Predictions of a model fitted to DFT for known or invented materials (not first-principles results):

cubic La2 O9 Ti3 [#197] by ML-r2SCAN meta-GGA -> r2SCAN electronic dielectric constant 5.41
hexagonal Al2 N3 Na1 Sr1 [#194] by ML-r2SCAN meta-GGA -> r2SCAN electronic dielectric constant 4.82
CdGeP2 [Pna21] by ML-r2SCAN meta-GGA -> clamped-ion dielectric permittivity ε(∞) 10.5
tetragonal Rb₃Nb(O₂)₄ (rubidium tetraperoxoniobate) [#121] by ML-r2SCAN meta-GGA -> clamped-ion dielectric permittivity ε(∞) 2.69
BaLa2CoS5 [I4/mcm] by ML-r²SCAN and r²SCAN+rVV10 -> clamped-ion dielectric permittivity ε(∞) 6.88
HoMgMn2Te2PS [P-1] by ML-HSE06 hybrid DFT -> clamped-ion dielectric permittivity ε(∞) 7.36
CNGS (CNGS) by ML-HSE06 hybrid DFT -> clamped-ion dielectric permittivity ε(∞) 3.22
tetragonal Hf1 O4 Sr2 [#139] by ML-r2SCAN meta-GGA -> r2SCAN electronic dielectric constant 3.78
orthorhombic ordered ZnTe₀.₈Se₀.₂ [#44] by ML-r2SCAN meta-GGA -> r2SCAN electronic dielectric constant 7.52
triclinic ScPS₄ (scandium thiophosphate) [#2] by ML-HSE06 hybrid DFT -> clamped-ion dielectric permittivity ε(∞) 5.06
triclinic F5 Mg1 Sb1 [#1] by ML-r2SCAN meta-GGA -> clamped-ion dielectric permittivity ε(∞) 2.40
orthorhombic Bi1 Ga1 Mg1 O4 [#74] by ML-r2SCAN meta-GGA -> clamped-ion dielectric permittivity ε(∞) 4.69
Cs2InTiCl6 [Fm-3m] by ML-r²SCAN+U+rVV10 and HSE06 -> clamped-ion dielectric permittivity ε(∞) 3.38
Mg3SnP2Se2 [P1] by ML-HSE06 hybrid DFT -> clamped-ion dielectric permittivity ε(∞) 5.77
monoclinic K₅H₁₈C₅O₅ [#5] by ML-r2SCAN meta-GGA -> clamped-ion dielectric permittivity ε(∞) 2.28
rhombohedral B2 Ga2 O7 Sr1 [#167] by ML-r2SCAN meta-GGA -> r2SCAN electronic dielectric constant 2.59
tetragonal Ce1 Cu2 Gd1 O2 S2 [#99] by ML-r2SCAN meta-GGA -> r2SCAN electronic dielectric constant 6.89
monoclinic Ge23 O48 Si1 [#5] by ML-r2SCAN meta-GGA -> clamped-ion dielectric permittivity ε(∞) 2.81
monoclinic Al1 As1 Ca2 O6 [#14] by ML-r2SCAN meta-GGA -> clamped-ion dielectric permittivity ε(∞) 3.71
tetragonal AgCNH₂S₂ [#122] by ML-r2SCAN meta-GGA -> clamped-ion dielectric permittivity ε(∞) 4.85
rhombohedral Cs2 F8 Ni3 [#148] by ML-HSE06 hybrid DFT -> clamped-ion dielectric permittivity ε(∞) 2.27
monoclinic Ge1 O6 Sr2 Ti1 [#14] by ML-r2SCAN meta-GGA -> clamped-ion dielectric permittivity ε(∞) 4.75
monoclinic Ba3 Br2 S4 [#15] by ML-r²SCAN and r²SCAN+rVV10 -> clamped-ion dielectric permittivity ε(∞) 4.02
KYSn2O6 [Pmn21] by ML-HSE06, on the structure from r²SCAN -> high-frequency dielectric constant (HSE06) 3.74